# Output of a DFT surrogate for materials that may not exist

[ML-DFT-r2SCAN] Ru4HgNa3O12 [R3, no. 146], temperature: 300 K: phonon thermal conductivity of the isotopically pure crystal = 3.7 W/(m K)
[ML-DFT-r2SCAN] V3NaN4 [C2/m, no. 12], (101) facet: work function Φ = 3.24 eV
[ML-DFT-r2SCAN] UCs2OCl5 [I4mm, no. 107], Cs–Cl exchange defect, charge: 0: antisite pair formation energy (nearby sites) = 3.01 eV
[ML-r2SCAN+rVV10] Pt3Si (10-1)/BaCu2Se2 (001) (remark: this method failed a lab check): work of separation (WoS) = 2.05 J/m^2